Throughout this document, values are a machine-learned model's estimates of what the named functional would produce, not calculations or measurements. Some random noise has been added.

For an interface between PdGa and Si(001) containing one C atom in an interstitial position (remark: an idealized interface), we find the ML-r2SCAN best-site segregation energy to be -1.7 eV.
ML-HSE06 | a defect pair of C at a substitutional site and O at a substitutional site in α-germanium | binding energy (positive if they attract) (between neutral defects) | 0.19 eV
The E_bind (neutral pair from neutral constituents, > 0 is attractive) obtained with ML-HSE06 for the (Cr_Ge + O_Ge) complex in diamond-cubic Ge (Fd-3m) is about 2.25 eV.
Note on a vacant site bordered by one Mg and one Si in substitutional positions in α-Ge: cluster binding energy (isolated neutral vacancy and dopants minus the neutral cluster) with ML-HSE06 is about 2.0 eV.
The ML-r2SCAN functional places the segregation energy (dopant energy at the best interface site minus that inside the semiconductor) for an interstitial H atom located at the Si(111)/Rh$_{2}$Si boundary (remark: an idealized interface) at -0.9 eV.
The value we adopt for the ML-HSE06 E_bind (neutral defects, > 0 is attractive) of a defect pair of an O-on-Si substitution and a Fe interstitial in zinc-blende Si₀.₅Ge₀.₅ (F4̄3m, atomically ordered alloy) is 1.52 eV.
The ML-HSE06 binding energy (positive if they attract) (between neutral defects) for the Cl-Au pair (Cl$_{\mathrm{P}}$–Au$_{\mathrm{i}}$) in zinc-blende GaP is about 2.0 eV.
Note on the Ag_Si–Ca_Si complex in zinc blende Si0.5Ge0.5 (F-43m, an ordered alloy): pairing energy (positive means attraction) for neutral pair from neutral constituents with ML-HSE06 is 0.43 eV.
For Na at an interstitial site sitting between the Al$_{0.6}$Si$_{0.4}$O$_{1.7}$ film and the Si(001) surface (remark: an idealized interface; a learned potential made the glass), ML-r2SCAN gives the dopant segregation energy as -3.4 eV.
Our ML-HSE06 estimate of the complex binding energy for neutral defects (energy cost of separating the pair) for the Bᵢ-Zrᵢ associate in Si is 2.0 eV.
In the case of Pt(111) in contact with O-ended PtCoO$_{2}$(0001) across an interface containing B at a coverage of 1/4 ML (remark: not checked against measurements), the relaxed adhesion energy (work per area to split the interface, minimized over which surface keeps the impurity) from ML-r2SCAN is 2.0 J/m2.
For Fe on Ti's site next to Ga on Ti's site in anatase TiO2 (I41/amd), the ML-HSE06 complex binding energy for neutral defects (energy cost of separating the pair) is 0.71 eV.
[ML-r2SCAN] The segregation energy (minimum dopant energy over interface sites minus its energy within the semiconductor) for the Ga-on-Ge substitution at an interface site in the VNi$_{3}$/Ge(110) stack (remark: an idealized interface) is -0.8 eV.
